Values estimated by a neural network for real and hypothetical materials (not calculations).

With ML-r2SCAN, we obtain for YB12 on GaP(100) a specific interface energy γ_i of 1.41 J/m².